Surrogate-model predictions

monoclinic HfO2 (P21/c), F on O's site next to La on Hf's site / estimated HSE06 hybrid DFT / binding energy (F<sub>O</sub><sup>+1</sup> + La<sub>Hf</sub><sup>+1</sup> -> (F<sub>O</sub>-La<sub>Hf</sub>)<sup>+2</sup>, > 0 is attractive) 0.18 eV
theta-Al<sub>2</sub>O<sub>3</sub>, C atom occupying an O lattice site neighboring a C atom occupying an O lattice site / ML-predicted HSE06 hybrid DFT (remark: shallow levels aren't counted) / double donor level (+2/+1) above E<sub>v</sub> 2.68 eV
GaN, Mn atom occupying a Ga lattice site neighboring an Y atom occupying a Ga lattice site / ML-estimated HSE06 hybrid DFT (remark: shallow levels aren't counted) / double donor level (+2/+1) above E<sub>v</sub> 0.39 eV
4H-SiC (P63mc), B on Si's site next to F on C's site / surrogate HSE06 hybrid DFT / binding energy (neutral defects, > 0 is attractive) 4.21 eV
m-ZrO<sub>2</sub>, In atom occupying a Zr lattice site neighboring a Nb atom occupying a Zr lattice site / ML-HSE06 hybrid DFT / binding energy (In<sub>Zr</sub><sup>0</sup> + Nb<sub>Zr</sub><sup>+1</sup> -> (In<sub>Zr</sub>-Nb<sub>Zr</sub>)<sup>+1</sup>, > 0 is attractive) 0.13 eV
diamond cubic Si (Fd-3m), interstitial Cr next to interstitial Li / ML-HSE06 hybrid DFT / binding energy (Cr<sub>i</sub><sup>+1</sup> + Li<sub>i</sub><sup>+1</sup> -> (Cr<sub>i</sub>-Li<sub>i</sub>)<sup>+2</sup>, > 0 is attractive) -0.17 eV
GaAs, Cl atom occupying an As lattice site neighboring Cr at an interstitial site / surrogate HSE06 hybrid DFT / binding energy (neutral defects, > 0 is attractive) 0.83 eV
A-type La<sub>2</sub>O<sub>3</sub>, As atom occupying an O lattice site neighboring a P atom occupying a La lattice site / estimated HSE06 hybrid DFT (remark: shallow levels aren't counted) / transition level (−3/−4) below E<sub>c</sub> 0.18 eV
Si2N2O (Cmc21), Ge on Si's site next to S on O's site / estimated HSE06 hybrid DFT / binding energy (Ge<sub>Si</sub><sup>0</sup> + S<sub>O</sub><sup>+1</sup> -> (Ge<sub>Si</sub>-S<sub>O</sub>)<sup>+1</sup>, > 0 is attractive) 0.44 eV
c-BAs, Re atom occupying a B lattice site neighboring Fe at an interstitial site / ML-estimated HSE06 hybrid DFT / binding energy (n-type limit, E<sub>F</sub> = E<sub>c</sub>, > 0 is attractive) 0.71 eV
Ga<sub>2</sub>O<sub>3</sub> (C2/m, #12), He<sub>i</sub> migration, β-phase, 2+ charge state / surrogate HSE06 hybrid DFT / migration barrier 0.94 eV
ordered Hf<sub>0.5</sub>Zr<sub>0.5</sub>O<sub>2</sub> (Pc, #7), W atom occupying a Hf lattice site neighboring a Hf monovacancy, an ordered alloy / surrogate HSE06 hybrid DFT (remark: shallow levels aren't counted) / triple acceptor level (−2/−3) above E<sub>v</sub> 3.89 eV
zircon-type ZrSiO<sub>4</sub>, Be atom occupying a Zr lattice site neighboring a Zr antisite on the O site / estimated HSE06 hybrid DFT / binding energy (Be<sub>Zr</sub><sup>-2</sup> + Zr<sub>O</sub><sup>+1</sup> -> (Be<sub>Zr</sub>-Zr<sub>O</sub>)<sup>-1</sup>, > 0 is attractive) 2.87 eV